- Hf15As2P3C5 [Amm2]: ML-DFT (r2SCAN) bulk elastic modulus 177 GPa
- Ho2AlGa3SnRh [F-43m]: ML-revTPSS E_f -0.59 eV atom⁻¹